Values estimated by a neural network for materials that may not exist (not calculations)

We ran ML-r2SCAN+rVV10 with HSE06 band edges on Tl (0001) on top of YTaO$_4$ (010) (M′-fergusonite type) and found that its n-type SBH is 0.89 eV. When Co (0001) on top of LaScO$_3$ (100) (orthorhombic perovskite type) is calculated with ML-r2SCAN+rVV10 with HSE06 band edges, the n-type SBH is 2.24 eV. When Au (001) on top of ScN (001) (rock salt type) is calculated with ML-r2SCAN+rVV10 with HSE06 band edges, the n-type SBH is 0.15 eV. We ran ML-r2SCAN+rVV10 with HSE06 band edges on CuPd (110) on top of Al$_2$O$_3$ (11$\bar{2}$0) (corundum structure) and found that its n-type SBH is 3.63 eV.